compound; symmetry; theory; remark; result
amorphous Fe74Si12B14; -; ML-r²SCAN; a learned potential made the glass; density 7.03 g/cm³
CaLa4Co (010) surface; P21/m; ML-r²SCAN; -; surface energy 0.64 J/m²
β-Al0.25In0.25Ga1.5O3/β-AlIn0.25Ga0.75O3 on β-AlIn0.25Ga0.75O3(010); -; an ML model of a dielectric-dependent hybrid + SOC; this method failed a lab check; electron barrier from the first layer into the second 0.64 eV
Na(110) bonded to GaN(11−20); -; ML-r2SCAN+rVV10; this method failed a lab check; work of separation 0.95 J/m²
ScMg3; P21/m; ML-r2SCAN+rVV10; -; plasma frequency 3.76 eV
TiPd5Al; P4/mmm; ML-r2SCAN+rVV10; -; formation energy -0.71 eV per atom
RhAs/Si(100) stack, with segregated C; -; ML-r2SCAN with HSE06 band edges; this method failed a lab check; electron barrier 0.65 eV
Na2MgSiSe4; Pmn21; ML-r²SCAN; -; mean electron effective mass 0.31 electron masses